# Surrogate-model predictions for known or invented materials (not simulated directly)

| Crystal | Space group | System | Method | Remark | Result |
|---|---|---|---|---|---|
| Bi2Ti3Se8 (11-1) | C2/m, monoclinic | - | ML-RPBE | - | adsorption energy of O by RPBE 0.37 eV |
| crystalline PdSn/amorphous HfSiO4 interface | - | - | ML-r2SCAN meta-GGA | a learned potential made the glass; this method failed a lab check | effective work function 4.70 eV |
| glassy Si0.54B0.46O1.06N0.48 | - | - | ML-r2SCAN meta-GGA | a learned potential made the glass | static dielectric constant 4.47 |
| GdScO3 | P63/mmc | - | ML-r2SCAN meta-GGA | - | electron effective mass 1.16 electron masses |
| amorphous Si65Ta24Al11 oxynitride with 7% N | - | - | an ML model of a learned potential | - | density 3.51 g/cm³ |
| WS2 monolayer supported on IrTe2 | - | - | ML-r2SCAN+rVV10 | - | unrelaxed work of separation 0.30 J/m² |
| glassy Ge33Te14Se53 (at.%) | - | - | ML-r2SCAN+rVV10 | a learned potential made the glass | formation energy -0.14 eV/atom |
| K0.5Na0.5TaO3–Ca0.5Pb0.5Hf0.25Ge0.75O3 heterointerface on a (001) BaTiO3 substrate | - | - | an ML model of a dielectric-dependent hybrid + spin-orbit coupling | this method failed a lab check | hole barrier from the first layer into the second -1.09 eV |
| KBr | Fm-3m | - | ML-r2SCAN and r2SCAN+rVV10 | - | electronic permittivity 2.46 |
| La4Zn5 | I4/mmm | - | ML-r2SCAN meta-GGA | - | bulk modulus 48.9 GPa |
| magnesium | Fm-3m, cubic | dilute limit of Se doping | ML-r2SCAN meta-GGA | - | heat of solution from its element -0.84 eV |
| TaNbMo2 | P4/mmm, tetragonal | - | ML-r2SCAN meta-GGA | - | plasma frequency 7.97 eV |
| KZnAs | F-43m | - | ML-r2SCAN meta-GGA | - | electronic permittivity 9.3 |
| strontium nitride | Ia-3, cubic | - | ML-HSE06 hybrid DFT | - | estimated band gap 1.27 eV |
| AgGaTeSe | I2_12_12_1, orthorhombic | Sn at the Te position (Sn_Te), in the growth that favours it most | ML-r2SCAN+rVV10 with HSE06 band edges | further charges may be stable | formation energy with Fermi level in mid gap 1.62 eV |
| Sr0.5Ca0.5SnO3–NaSbO3 heterointerface on a (001) LSAT substrate | - | - | an ML model of a dielectric-dependent hybrid + spin-orbit coupling | this method failed a lab check | electron barrier from the first layer into the second -1.80 eV |
| La2AgTiS5 | Cmc2_1, orthorhombic | - | ML-r2SCAN meta-GGA | - | estimated band gap 0.36 eV |
| glassy Ge35Te30Se14S21 (at.%) | - | - | ML-r2SCAN+rVV10 | a learned potential made the glass | formation energy -0.09 eV/atom |
| P63/mmc Tl(10-11) on Pnma BaCO3(001) | - | - | ML-r2SCAN+rVV10 with HSE06 band edges | this method failed a lab check | electron barrier 2.91 eV |
| melt-quenched amorphous Co45In28Sb27 (at.%) | - | - | ML-r2SCAN meta-GGA | a learned potential made the glass | static dielectric constant 21.5 |
| CdAl4S7 | Pmn21 | S vacancy | ML-DD-RSH-CAM | further charges may be stable | transition level above valence band (0/-1) 4.05 eV |
| LaYO3(100)/HfS3(001) | - | - | ML-r2SCAN+rVV10 | this method failed a lab check | work of separation 0.40 J/m² |
| SrPd4Sn6 | I-42m | - | ML-r2SCAN meta-GGA | - | estimated band gap 0.00 eV |
| Ti3Pt4Sb4 | I-42m, tetragonal | - | ML-HSE06 with spin-orbit coupling | - | estimated band gap 1.29 eV |
| Cs4LiSi2NiI12 | C2/c, monoclinic | - | ML-r2SCAN+rVV10 | - | estimated band gap 0.79 eV |
| BaAl4O7 | Pmn2_1, orthorhombic | Tm at the Ba position (Tm_Ba), in the growth that favours it most | ML-r2SCAN with HSE06 band edges | further charges may be stable | formation energy with Fermi level in mid gap 0.85 eV |
| YCuS2(100) deposited on InN(10-10) | - | - | ML-r2SCAN+rVV10 with HSE06 band edges | - | valence offset (film less substrate) 0.43 eV |
| Be4SiO3N2 | I-4m2, tetragonal | - | ML-r2SCAN meta-GGA | without LO-TO splitting | highest zone-center phonon 986 cm⁻¹ |
| Ca2Si2Sb3P | C2, monoclinic | - | ML-HSEsol | - | electronic permittivity 10.5 |
| V14Zn7S29 (100) | Pna2_1, orthorhombic | - | ML-r2SCAN meta-GGA | - | ionization energy 5.12 eV |
| CuNiO3 | R-3, rhombohedral | - | ML-r2SCAN meta-GGA | - | shear modulus 87 GPa |
| Ba14GeAs14P7Pd2Pt28 | I-4m2 | - | ML-r2SCAN meta-GGA | - | formation energy -0.97 eV per atom |